Surrogate-model predictions for materials that may not exist (not simulated directly)

- a-As12Se56Si32: ML-DFT-r2SCAN (remark: a learned potential made the glass) static k value 6.8
- ZnxCd1−xTe (x = 0.0625)/ZnSe1−xTex (x = 0.9375) heterojunction, strained to CdTe (001): ML-HSE06 with spin–orbit coupling (remark: this method failed a lab check) valence band offset of Zn0.0625Cd0.9375Te with respect to ZnSe0.0625Te0.9375 -0.2 eV
- orthorhombic ZrPtGe(001) deposited on cubic TiC(100): ML-r²SCAN+rVV10 (remark: this method failed a lab check) work of separation 2.6 J/m^2
- TaCuO3F (P-1), at 300 K: ML-DFT-r2SCAN isotopically pure lattice thermal conductivity 7 W/mK
- amorphous Si63Ti21Al16 oxynitride with 21% N: an ML model of a learned potential dens. 2.7 g/cm^3
- NbSr2LiN3F (Pbca): ML-DFT-r2SCAN bulk elastic modulus 76 GPa
- P-3m1 SrMg2Sb2(0001) on P63/mmc BaAgP(10-10), fit 2: ML-r²SCAN+rVV10 (remark: this method failed a lab check) work of separation 0.8 J/m^2
- a-Al2O3-La2O3-SiO2 (43 mol% La2O3 and 13.1 mol% SiO2, balance Al2O3): an ML model of a learned potential dens. 4.7 g/cm^3
- Al4Ni26Pt18Au (R-3m): ML-r²SCAN, quasi-harmonic to first order r²SCAN orientation-averaged coefficient of linear thermal expansion at 300 K 10 ppm/K
- Ca3GdFe4Si5 (P-42m): ML-DFT-r2SCAN shear modulus μ 50 GPa
- InAs/InxAl1−xAs (x = 0.375) heterojunction, strained to InP (001): ML-HSE06 with spin–orbit coupling (remark: this method failed a lab check) valence band offset of InAs with respect to In0.375Al0.625As 0.4 eV
- La2Ti2O7 (C2/m), Cr on Ti's site: ML-DD-RSH-CAM (remark: further charges may be stable) transition level ε(-/0) measured from the VBM 4.2 eV